Q: What does ML-r²SCAN give for a (110)-oriented surface of cubic CoGeSi in F-43m, no. 216?
A: The work function is 4.88 eV.